ML-r2SCAN+rVV10 with HSE06 band edges predicts that the AuSn(10-10)/barium peroxide (001) interface (remark: this method failed a lab check) has an Ec − EF at the interface of 1.94 eV.
ML-r²SCAN predicts that Lu5S2 (C2/c) has an unscreened plasma frequency of 1.75 eV.